Output of a DFT surrogate for real and hypothetical materials (not first-principles results)

We ran ML-r2SCAN+rVV10 on monoclinic Sr2CdGe2Te5 (P2/m, #10) and found that its average lattice thermal conductivity κL at 300 K without isotope scattering (Boltzmann transport equation, r2SCAN) is 0.79 W/m-K.
When a neutral vacant C site in orthorhombic BaGaC (Cmcm, #63) (C-rich chemical potentials) is calculated with ML-r2SCAN meta-GGA, the E_f is 1.87 eV.
When Pb3Nb on an amorphous ZrO2 substrate is calculated with ML-r2SCAN meta-GGA (remark: a learned potential made the glass; this method failed a lab check), the effective workfunction Φ_eff is 4.16 eV.
We ran ML-r2SCAN+rVV10 with HSE06 band edges on Ccce AuSn4(001) on P42/nmc ZrO2(101) (remark: this method failed a lab check) and found that its Schottky barrier to the conduction band is 1.56 eV.
When a (100) slab of monoclinic Tl3NpSb2Se6 (C2/m, #12) (from the bulk band edges) is calculated with ML-HSE06 hybrid DFT, the VBM depth below vacuum is 4.24 eV.
We ran ML-DD-RSH-CAM on an O-on-C antisite defect in monoclinic C7H6BNO3 (P21/c, #14) (remark: further charges may be stable) and found that its transition level ε(0/−1) measured from the VBM is 4.60 eV.
We ran ML-r2SCAN meta-GGA on a (12-1) slab of monoclinic MnV4Ga4Co3 (Pm, #6) and found that its surface energy γ is 2.00 J/m2.
We ran ML-HSE06 hybrid DFT on melt-quenched amorphous Ge33Si8Te59 (remark: a learned potential made the glass) and found that its predicted Eg excluding tail states is 1.30 eV.
When BaCu2S2(100) (Pnma) deposited on YCuO2(10-10) (P63/mmc) is calculated with ML-r2SCAN+rVV10 with HSE06 band edges, the VBO (BaCu2S2 relative to YCuO2) is 1.24 eV.
We ran ML-r2SCAN+rVV10 with HSE06 band edges on Al at the Zn position in tetragonal Mg2CdZnSe4 (I-42m, #121) (under the most favorable growth conditions for the defect) (remark: further charges may be stable) and found that its defect formation enthalpy with the Fermi energy at midgap is -0.50 eV.
When trigonal CsBaCrH6 (P3m1, #156) is calculated with ML-r2SCAN meta-GGA, the me* is 1.39 m_e.
When the Fe(110)/single-layer GaSe junction is calculated with ML-r2SCAN+rVV10 with HSE06 band edges (remark: this method failed a lab check), the Schottky barrier to the conduction band is 0.85 eV.
When rhombohedral LiMg3HgIBr8 (R-3m, #166) is calculated with ML-r2SCAN+rVV10, the predicted band gap is 1.90 eV.
When MoS2(0001) (R3m) deposited on Be2C(111) (Fm-3m) is calculated with ML-r2SCAN+rVV10 with HSE06 band edges, the VBO (MoS2 relative to Be2C) is -0.69 eV.
When cubic Na3BiS3 (P213, #198) is calculated with ML-r2SCAN meta-GGA, the predicted band gap is 2.72 eV.
We ran ML-r2SCAN meta-GGA on orthorhombic MgAlB3O7 (Cmme, #67) and found that its bulk modulus is 230 GPa.
We ran ML-r2SCAN meta-GGA on a (010) slab of orthorhombic Hf2BN (Cmcm, #63) and found that its surface energy γ is 1.75 J/m2.
We ran ML-r2SCAN meta-GGA on a-Zr53Mg40Na7 (remark: a learned potential made the glass) and found that its dens. is 4.21 g cm⁻³.
When a neutral O vacancy in HfV4O6 (C2) (O-rich) is calculated with ML-r2SCAN meta-GGA, the E_f is 5.92 eV.
When the (10-10) surface of Hf2SnSi (P63/mmc) is calculated with ML-r2SCAN meta-GGA, the electron work function is 4.24 eV.
When hexagonal HfSn3Se2S6 (P63/mmc, #194) is calculated with ML-r2SCAN+rVV10, the ΔHf is -0.76 eV atom⁻¹.
When amorphous Ge37Si10Te53 is calculated with an ML model of a learned potential, the dens. is 5.05 g cm⁻³.
When tetragonal Ba2Sc2Co6Si6I (I4/mmm, #139) is calculated with ML-r2SCAN meta-GGA, the ΔHf is -0.70 eV atom⁻¹.
We ran ML-r2SCAN meta-GGA on Ca3YAl8 (R3m) and found that its predicted band gap is 0.00 eV.
We ran ML-r2SCAN with HSE06's shift on melt-quenched amorphous HfO0.494N1.004 (remark: a learned potential made the glass; this method failed a lab check) and found that its predicted optical band gap Eg from the Tauc plot is 2.95 eV.
We ran ML-r2SCAN+rVV10 on a single Tl ↔ Cu site swap in triclinic TlCuPaS3 (P-1, #2) (charge: 0) and found that its formation energy of a close antisite pair is 1.76 eV.
When orthorhombic Ca2RhSi (Pmc21, #26) is calculated with ML-r2SCAN meta-GGA, the predicted band gap is 0.00 eV.
We ran ML-HSE06 + SOC on the ZnCdSe (37.5% Zn)/In0.3125Al0.6875As0.5Sb0.5 interface on AlAs0.4375Sb0.5625(001) (remark: this method failed a lab check) and found that its CBO (In0.3125Al0.6875As0.5Sb0.5 relative to Zn0.375Cd0.625Se) is 0.90 eV.
We ran ML-HSE06 hybrid DFT on a (110) slab of monoclinic Al2Zn4Cu2O9 (Cc, #9) (from the bulk band edges) and found that its VBM depth below vacuum is 6.81 eV.
We ran ML-r2SCAN+U+rVV10 on monoclinic PbPdO4 (C2/m, #12) and found that its hole effective mass is 2.60 m_e.
We ran ML-RPBE on a (001) slab of orthorhombic Cu8ZnGe2 (Immm, #71) and found that its N adsorption energy (RPBE) is 1.26 eV.
When AlN(10-10) with a TaIr3 overlayer is calculated with ML-r2SCAN with HSE06 band edges (remark: this method failed a lab check), the Schottky barrier to the conduction band is 2.99 eV.